Surrogate-model predictions

2H-AlN, Mn_i–I_N pair by surrogate DFT-HSE06 => association energy (I_N^{2+} + Mn_i^{2+} -> (I_N-Mn_i)^{4+}, positive if bound) -1.72 eV
rhombohedral LaAlO3 (space group R-3c), Nb on Al's site next to a vacancy of La by ML-estimated DFT-HSE06 => association energy (Nb_Al^{2+} + V_La^{3-} -> (Nb_Al-V_La)^{-}, positive if bound) 1.27 eV